Estimated by a model fitted to DFT

{"formula": "beta-Ga2O3", "sg": "C2/m", "case": "extra Fe atom between lattice sites as a nearest neighbour of the Cl_O substitutional defect", "xc": "ML-estimated HSE06", "charge-conserving binding energy for Cl_O(+1) + Fe_i(0) → Cl_O–Fe_i(+1) [eV]": 0.02}
{"formula": "zinc-blende CdTe", "sg": "F-43m", "case": "As-on-Cd substitution as a nearest neighbour of one Sn atom in place of a host Cd atom", "xc": "ML-predicted HSE06", "pair binding energy at total charge -1 [eV]": 0.27}
{"formula": "bixbyite Sc2O3", "case": "V_O defect and one Te atom in place of a host O atom on neighbouring sites", "xc": "ML-HSE06", "binding energy (positive if they attract) (Te_O(-1) + v_O(-1) → Te_O–v_O(-2)) [eV]": 1.06}
{"formula": "CuAu-I ordered InGaAs2", "case": "one Sn atom in place of a host Ga atom and interstitial F side by side, an ordered alloy", "xc": "ML-predicted HSE06", "binding energy of the 0 complex [eV]": 0.41}
{"formula": "rutile TiO2", "case": "Mg_Ti substitutional defect in the first coordination shell of Ge at a site normally held by Ti", "xc": "ML-estimated HSE06", "binding energy (positive if they attract) (Fermi level at the host's own trapped hole's level) [eV]": 0.17}
{"formula": "cubic BN", "case": "nearest-neighbor pair of a Li_i interstitial and substitutional Fe on the B sublattice", "xc": "estimated HSE06", "binding energy (positive if they attract) (Fe_B(0) + Li_i(+1) → Fe_B–Li_i(+1)) [eV]": 0.59}
{"formula": "α-Al2O3", "case": "complex of Ta at an Al site and Zr in place of one Al atom", "xc": "ML-estimated HSE06", "complex binding energy, Ta_Al(+1) + Zr_Al(+1) → Ta_Al–Zr_Al(+2) [eV]": -0.03}
{"formula": "diamond cubic Si", "sg": "Fd-3m", "case": "Zn_Si-Fe_i pair", "xc": "ML-HSE06", "binding energy (positive if they attract) (Zn_Si(0) + Fe_i(+1) → Zn_Si–Fe_i(+1)) [eV]": 1.14}
{"formula": "zinc-blende SiGe", "sg": "F-43m", "case": "Cd_Ge-C_i pair, an ordered alloy", "xc": "surrogate HSE06", "charge-conserving binding energy for Cd_Ge(-1) + C_i(0) → Cd_Ge–C_i(-1) [eV]": 1.03}
{"formula": "4H-SiC", "case": "Sc on C's site next to interstitial Cl", "xc": "ML-HSE06", "charge-neutral pair binding energy [eV]": 2.95}
{"formula": "monoclinic ZrO2", "case": "Cl interstitial and one F atom in place of a host O atom on neighbouring sites", "xc": "ML-predicted HSE06", "binding energy (positive if they attract) (between neutral defects) [eV]": 2.06}
{"formula": "beta-Si3N4", "sg": "P63/m", "case": "nearest-neighbour pair of S substituting for N and a single Y atom replacing Si", "xc": "ML-HSE06", "binding energy (positive if they attract) (S_N(-1) + Y_Si(-1) → S_N–Y_Si(-2)) [eV]": -0.07}
{"formula": "wurtzite AlN", "case": "Ca on Al's site next to Cl on N's site", "xc": "surrogate HSE06", "energy lowering upon pairing, Ca_Al(-1) + Cl_N(+1) → Ca_Al–Cl_N(0) [eV]": 0.95}
{"formula": "HfZrO4", "sg": "Pc", "case": "nearest-neighbour pair of the La_Zr substitutional defect and a single C interstitial, an ordered alloy", "xc": "ML-HSE06", "charge-conserving binding energy for La_Zr(-1) + C_i(-2) → La_Zr–C_i(-3) [eV]": 0.17}
{"formula": "monoclinic HfO2", "case": "one Fe atom in place of a host Hf atom directly beside In on the Hf sublattice", "xc": "ML-HSE06", "binding energy (positive if they attract) (between neutral defects) [eV]": 0.58}
{"formula": "zinc-blende ZnS", "sg": "F-43m", "case": "As_Zn-Co_i pair", "xc": "ML-HSE06", "binding energy (positive if they attract) (As_Zn(+1) + Co_i(+1) → As_Zn–Co_i(+2)) [eV]": -0.24}